Approximate values from a learned model for possibly hypothetical materials:

Crystal  Functional  Remark  EWF [eV]
Ta3Fe/Al2O3 interface  ML-r²SCAN  a learned potential made the glass; this method failed a lab check  3.86